# Learned estimates of DFT results for known or invented materials (not first-principles results)

LaCoSn in P4/nmm, (001) surface by ML-PBEsol => vacuum work function 2.32 eV
Cs4TcTeCl4F8 in I4/mmm by ML-r2SCAN+rVV10 => ΔE_f -2.40 eV per atom
PbAl2Si2O8 in C2/c by ML-r2SCAN => incompressibility 71 GPa
LiNb13O33 in C2/m by ML-r2SCAN, without spin-orbit coupling, over all directions => conduction-band effective mass 0.82 mₑ